Estimates from a network trained on simulations (not calculations):

## NiAuAl (space group F-43m)
ML-r2SCAN results
compression modulus: 148 GPa

## amorphous Ge24Si8Te68
ML-HSE06 results
remark: a learned potential made the glass
predicted band gap excluding tail states: 1.32 eV

## a-SiAsTeS (atomic ratio Si:As:Te:S = 9:19:46:26)
an ML model of a learned potential results
dens.: 4.33 g/cm³

## Ag3(PF6)I2 (space group C2/m)
ML-HSE06 results
predicted Eg: 2.99 eV

## BaMgAsF (space group P4/nmm), O on As's site
ML-r2SCAN with HSE06 band edges results
remark: further charges may be stable
trap level Et − Ev (1+/0): 2.09 eV

## Ba2AlIn8Ni7Rh2 (space group P3m1), neutral V_Ba, Ba-rich
ML-r2SCAN results
ΔEf: 2.89 eV

## Na2Sb2HTe2O12F (space group Imm2)
ML-r2SCAN results
electron effective mass m*: 0.40 m_e

## amorphous Mg41Si32Al27 oxide
ML-r2SCAN results
remark: a learned potential made the glass
ΔE_form: -2.98 eV per atom